Pr3IrO7 [Cmcm] was studied in ML-r2SCAN+U and HSE06, where its static dielectric constant κ equals 27.1.
C2H4N8O2Zn [C2/c, #15] was studied in ML-r2SCANh, where its static dielectric constant κ equals 4.89.
FeMoO4 [P-1] was studied in ML-r2SCAN, with HSE06's ε∞, where its static dielectric constant κ equals 14.2.
Within ML-r2SCAN and r2SCAN+rVV10, Ca3Si28As8 [P-3c1] is found to have a static dielectric constant κ of 13.3.
Within ML-r²SCAN, Be2PO3N [P21/m, #11] is found to have a static dielectric constant κ of 6.25.
Pb2SmAl3O8 [Pn-3m] was studied in ML-r²SCAN, where its static dielectric constant κ equals 16.1.
Within ML-r²SCAN, ZnMgO2 [R-3m, #166] is found to have a static dielectric constant κ of 15.5.
Within ML-r²SCAN, K5TaO5 [Pnnm] is found to have a static dielectric constant κ of 7.5.
CuY2KS4 [Cmcm, #63] was studied in ML-r2SCAN and PBEsol, where its static dielectric constant κ equals 14.5.
ZnMgGeS4 [P63/m, #176] was studied in ML-r2SCAN+U and HSE06, where its static dielectric constant κ equals 7.4.
UScAcO6 [P-31c, #163] was studied in ML-r²SCAN, where its static dielectric constant κ equals 17.4.
SrNdCuO2(BO3) [P4bm] was studied in ML-r2SCAN and HSE06, where its static dielectric constant κ equals 13.6.
In2Cs3Br9 [Cmc21, #36] was studied in ML-r2SCAN+U+rVV10 and HSE06, where its static dielectric constant κ equals 6.9.
WIrBiO5N [Cc, #9] was studied in ML-r2SCANh, where its static dielectric constant κ equals 36.3.
Within ML-r2SCANh, Ti2CaO5 [Pmmn, #59] is found to have a static dielectric constant κ of 12.4.
Within ML-r²SCAN, C2H4LiN5O6 [C2/c] is found to have a static dielectric constant κ of 5.02.
Within ML-r²SCAN, sodium oxide (Na2O) [Cm, #8] is found to have a static dielectric constant κ of 7.4.
Within ML-r²SCAN, ZrKO2N5 [P21/c, #14] is found to have a static dielectric constant κ of 8.8.
Within ML-r2SCAN and HSE06, Mg2TaNb2O8 [P-1] is found to have a static dielectric constant κ of 18.1.
V2Sc2AsO8 [Pm, #6] was studied in ML-r2SCAN+U and HSE06, where its static dielectric constant κ equals 15.9.
NaRuP2O8 [R-3, #148] was studied in ML-r²SCAN, where its static dielectric constant κ equals 14.6.
Within ML-r2SCAN and HSE06, CuCa5O6 [C2/m, #12] is found to have a static dielectric constant κ of 20.3.
nickel selenate (NiSeO4) [Cmcm, #63] was studied in ML-r²SCAN, where its static dielectric constant κ equals 7.2.
GaCuNiSn4S8 [C2/m] was studied in ML-r2SCAN and HSE06, where its static dielectric constant κ equals 30.0.